MgAg/3C-SiC(100) metal-semiconductor junction by ML-r²SCAN with HSE06 band edges (remark: this method failed a lab check) => φBn 0.48 eV
LaZn/AlN(0001) metal-semiconductor junction by ML-r²SCAN with HSE06 band edges (remark: this method failed a lab check) => φBn 2.51 eV
TiN/Ge(110) metal-semiconductor junction by ML-r²SCAN with HSE06 band edges (remark: this method failed a lab check) => φBn 0.65 eV
NbPd3/GaN(000-1) metal-semiconductor junction by ML-r²SCAN with HSE06 band edges (remark: this method failed a lab check) => φBn 1.09 eV
LaS/CdS(000-1) metal-semiconductor junction by ML-r²SCAN with HSE06 band edges (remark: this method failed a lab check) => φBn 0.17 eV
TaIr/β-Ga2O3(001) metal-semiconductor junction by ML-r²SCAN with HSE06 band edges (remark: this method failed a lab check) => φBn 0.09 eV
Nb5Si3 on InGaP2(110) by ML-r²SCAN with HSE06 band edges (remark: this method failed a lab check) => φBn 0.75 eV
Pd3P/InAlP2(001) metal-semiconductor junction by ML-r²SCAN with HSE06 band edges (remark: this method failed a lab check) => φBn 1.20 eV
NiP/InGaP2(110) metal-semiconductor junction by ML-r²SCAN with HSE06 band edges (remark: this method failed a lab check) => φBn 0.86 eV
TiIr/BP(001) metal-semiconductor junction by ML-r²SCAN with HSE06 band edges (remark: this method failed a lab check) => φBn 1.00 eV
AuSn on Si(111) by ML-r²SCAN with HSE06 band edges (remark: this method failed a lab check) => φBn 0.71 eV
Y2In/ZnS(001) metal-semiconductor junction by ML-r²SCAN with HSE06 band edges (remark: this method failed a lab check) => φBn 0.74 eV
Ni2In on Ge(001) by ML-r²SCAN with HSE06 band edges (remark: this method failed a lab check) => φBn 0.57 eV
Yb/ZnO(10-10) metal-semiconductor junction by ML-r²SCAN with HSE06 band edges (remark: this method failed a lab check) => φBn -0.19 eV
Ti2In5 on AlSb(001) by ML-r²SCAN with HSE06 band edges (remark: this method failed a lab check) => φBn 0.93 eV
ErBi/Si(100) metal-semiconductor junction by ML-r²SCAN with HSE06 band edges (remark: this method failed a lab check; 4f levels left out) => φBn 0.27 eV
LaZn4 on β-Ga2O3(010) by ML-r²SCAN with HSE06 band edges (remark: this method failed a lab check) => φBn 0.19 eV
MgGa2/ZnO(0001) metal-semiconductor junction by ML-r²SCAN with HSE06 band edges (remark: this method failed a lab check) => φBn -0.66 eV
Sn4As3/3C-SiC(100) metal-semiconductor junction by ML-r²SCAN with HSE06 band edges (remark: this method failed a lab check) => φBn 0.32 eV
LaGa2/AlN(000-1) metal-semiconductor junction by ML-r²SCAN with HSE06 band edges (remark: this method failed a lab check) => φBn 2.86 eV
TiGe2 on 4H-SiC(0001) by ML-r²SCAN with HSE06 band edges (remark: this method failed a lab check) => φBn 1.15 eV
IrSn2/c-BN(001) metal-semiconductor junction by ML-r²SCAN with HSE06 band edges (remark: this method failed a lab check) => φBn 3.40 eV
Pd5In3 on CdTe(001) by ML-r²SCAN with HSE06 band edges (remark: this method failed a lab check) => φBn 0.33 eV
PtAl2/ZnS(001) metal-semiconductor junction by ML-r²SCAN with HSE06 band edges (remark: this method failed a lab check) => φBn 1.26 eV